Output of a DFT surrogate

ML-r²SCAN+rVV10 gives Ge$_{3}$Rb$_{4}$SiTe$_{6}$ (#4) an estimated band-gap energy of 1.62 eV.

ML-r²SCAN+rVV10 with HSE06 band edges gives the rhombohedral bismuth(0001)/cubic magnesium sulfide (100) contact (remark: this method failed a lab check) a Φ$_{Bn}$ of 1.98 eV.

ML-HSE06, on the structure from r²SCAN+U gives CrInGaP₃O₁₀ (C2, no. 5) an ε$_{inf}$ of 3.05.

ML-r²SCAN with HSE06's shift gives glassy In$_{0.1}$Sb$_{0.3}$Se$_{0.6}$ (remark: a learned potential made the glass; this method failed a lab check) an estimated E$_{g}$ (Tauc) of 1.35 eV.

ML-r2SCAN predicts that Ho/La site exchange in Ho$_{3}$LaTe$_{6}$ (#11) (charge: 0) has a total energy change on exchanging the positions of two nearby atoms of 0.36 eV.

ML-HSE06 + SOC gives the junction between In$_{0.625}$Ga$_{0.375}$As$_{0.8125}$P$_{0.1875}$ and Al$_{0.375}$Ga$_{0.625}$As$_{0.5625}$Sb$_{0.4375}$, strained to InP (001) (remark: this method failed a lab check) a conduction band lineup (Al$_{0.375}$Ga$_{0.625}$As$_{0.5625}$Sb$_{0.4375}$ measured from In$_{0.625}$Ga$_{0.375}$As$_{0.8125}$P$_{0.1875}$) of 0.76 eV.

ML-HSE06 on a learned potential's paths predicts that vacancy-mediated O self-diffusion in nickel metasilicate (NiSiO$_{3}$) (#62) (ion charge: -2, path: the easiest) has a migration barrier of 1.08 eV.

ML-r2SCAN predicts that Ag/Cu site exchange in AgCu$_{7}$ (#225) (charge: 0) has a total energy change on exchanging the positions of two nearby atoms of -0.14 eV.

ML-HSE06 predicts that O$_{9}$Ta$_{3}$Y(201) (#55) (from the bulk band edges) has a valence band maximum below the vacuum level of 7.80 eV.

ML-HSE06 predicts that Ca$_{2}$O$_{9}$Ti$_{2}$ (#15) has an ε$_{inf}$ of 3.11.

ML-r2SCAN predicts that Ba$_{2}$Cu$_{3}$Fe$_{3}$In$_{4}$ (#42) has an enthalpy of formation of -0.06 eV per atom.

ML-r2SCAN gives the (110) surface of MnFeGe2 (P21) a workfunction of 4.72 eV.

ML-HSE06 + SOC gives the junction between In$_{0.5625}$Al$_{0.4375}$As$_{0.4375}$P$_{0.5625}$ and In$_{0.25}$Al$_{0.0625}$Ga$_{0.6875}$As, strained to InAs$_{0.75}$P$_{0.25}$ (001) (remark: this method failed a lab check) a valence band lineup (In$_{0.5625}$Al$_{0.4375}$As$_{0.4375}$P$_{0.5625}$ measured from In$_{0.25}$Al$_{0.0625}$Ga$_{0.6875}$As) of -0.43 eV.

ML-r²SCAN with HSE06 band edges predicts that Ni on Sn's site in Ta2RuPtSn2 (I-42d) (remark: further charges may be stable) has an ε(0/+1) − E$_{v}$ of 0.28 eV.

ML-r2SCAN predicts that Ca$_{2}$N$_{4}$ScTa (#31) (remark: without LO-TO splitting) has a highest optical phonon frequency at Γ of 814 cm-1.

ML-HSE06 + SOC gives Si/Si0.59375Ge0.40625 on Si0.5Ge0.5(110) (remark: this method failed a lab check) a conduction band lineup (Si$_{0.59375}$Ge$_{0.40625}$ measured from Si) of 0.24 eV.

ML-r²SCAN+U and HSE06 predicts that CuGeO$_{2}$ (#1) has an ε(0) of 11.0.

ML-r²SCAN+rVV10 with HSE06 band edges gives Pnma GeS(100) on Fm-3m MgO(100) a valence band lineup (GeS measured from MgO) of 1.45 eV.

ML-r²SCAN+rVV10 with HSE06 band edges predicts that S at the Se position (S$_\text{Se}$) in InSbSe (#6) (in the growth that favours it most) (remark: further charges may be stable) has a ΔH$_{f}$ (E$_{F}$ = E$_{VBM}$ + E$_{g}$/2) of 0.02 eV.

ML-r²SCAN+rVV10 gives the ruthenium(0001)/hafnium germanate (112) interface (remark: this method failed a lab check) an interface separation energy of 2.12 J m⁻².

ML-r2SCAN gives glassy Ga$_{2}$O$_{3}$-ZnO (26.1 mol% ZnO, balance Ga$_{2}$O$_{3}$) (remark: a learned potential made the glass) a static k value of 11.4.

ML-r²SCAN+rVV10 gives Au$_{3}$Ba$_{8}$Cu(12-38) (#166) a workfunction of 2.47 eV.

ML-r²SCAN+rVV10 gives monolayer SnSe2 on Td-WTe2 a work of adhesion W$_{adh}$ for rigid separation of 0.25 J m⁻².

ML-r2SCAN gives NiOPd$_{12}$Zn$_{2}$ (#123) a Drude plasma frequency of 3.75 eV.

ML-r²SCAN+rVV10 predicts that BCeNi$_{3}$(110) (#221) has an E$_{surf}$ of 1.82 J m⁻².

ML-r2SCAN gives Na4B5C5 (C2/m) an enthalpy of formation of -0.13 eV per atom.

ML-r2SCAN predicts that a dilute Se solute in Zr (P63/mmc) has an enthalpy of solution from the pure element of -1.16 eV.

ML-r²SCAN+rVV10 gives BaYAgTeSe2 (Cmcm) an estimated band-gap energy of 1.23 eV.

ML-r²SCAN+D3 predicts that glassy Ge$_{63}$Se$_{19}$Si$_{11}$Te$_{7}$ (remark: a learned potential made the glass) has an estimated bandgap energy with band tails omitted of 1.27 eV.

ML-r²SCAN with hybrid band edges gives the a-C$_{0.6}$P$_{0.4}$O$_{2.2}$–indium phosphide interface (remark: a learned potential made the glass; this method failed a lab check) a conduction band lineup (C$_{0.6}$P$_{0.4}$O$_{2.2}$ measured from InP) of 4.48 eV.

ML-r²SCAN+D3 predicts that glassy Se$_{55}$Ge$_{31}$Te$_{14}$ (remark: a learned potential made the glass) has an estimated bandgap energy with band tails omitted of 1.45 eV.

an ML model of the study of a defect (r²SCAN, against HSE06's band edges) gives C at the N position (C$_\text{N}$) in aluminum nitride (AlN) (#186) (remark: further charges may be stable) a defect formation enthalpy at mid-gap E$_{F}$ under the growth conditions most favourable to the defect of 1.36 eV.